Surrogate-model predictions

{"formula": "cubic LuRh2(100) on top of tetragonal Zr3GeO8(001)", "xc": "ML-r2SCAN+rVV10", "remark": "this method failed a lab check: work of separation", "work of separation W_sep [J/m²]": 2.75}
{"formula": "Pnma YF3(010) on F-43m ScNiSb(110)", "xc": "ML-r2SCAN+rVV10", "work of separation W_sep [J/m²]": 0.66}
{"formula": "R3c BiFeO3(11-20) on Pm-3m TlCl(110)", "xc": "ML-r2SCAN+rVV10", "work of separation W_sep [J/m²]": 0.75}
{"formula": "Fd-3m La2Zr2O7(110) on I4mm BaSrTi2O6(100) [perovskite (110)]", "xc": "ML-r2SCAN+rVV10", "work of separation W_sep [J/m²]": 0.98}
{"formula": "orthorhombic Ag3PS4(100) on top of rhombohedral BaSiF6(11-20)", "xc": "ML-r2SCAN+rVV10", "work of separation W_sep [J/m²]": 0.24}
{"formula": "hexagonal AuSn(10-11) on top of hexagonal Co(0001)", "xc": "ML-r2SCAN+rVV10", "work of separation W_sep [J/m²]": 2.82}
{"formula": "Hf(0001) on GeO2(0001) (quartz structure)", "xc": "ML-r2SCAN+rVV10", "remark": "this method failed a lab check: a work of adhesion's change between two substrates", "work of separation W_sep [J/m²]": 1.86}
{"formula": "hexagonal SrPd5(11-21) on top of cementite-type Cr3C(010)", "xc": "ML-r2SCAN+rVV10", "work of separation W_sep [J/m²]": 4.46}
{"formula": "cubic LaSe(100) on top of CaCu5-type YCo5(0001)", "xc": "ML-r2SCAN+rVV10", "work of separation W_sep [J/m²]": 2.61}
{"formula": "orthorhombic CaSO4(010) on top of rhombohedral BaNiF6(10-10)", "xc": "ML-r2SCAN+rVV10", "work of separation W_sep [J/m²]": 0.59}
{"formula": "body-centered cubic Na(110) on top of cubic VN(100)", "xc": "ML-r2SCAN+rVV10", "work of separation W_sep [J/m²]": 0.72}
{"formula": "orthorhombic Sr3GeO(010) on top of tetragonal Ba2OTe(001)", "xc": "ML-r2SCAN+rVV10", "work of separation W_sep [J/m²]": 0.67}